Surrogate-model predictions

A single O interstitial immediately neighbouring a single Co interstitial in HfO2 [Pca21] was studied in surrogate HSE06 (remark: shallow levels aren't counted), where its transition level above valence band (-1/-2) equals 4.65 eV.

A N_O substitution paired with W substituting for Zr in monoclinic ZrO2 was studied in ML-HSE06 (remark: shallow levels aren't counted), where its transition level above valence band (-1/-2) equals 5.07 eV.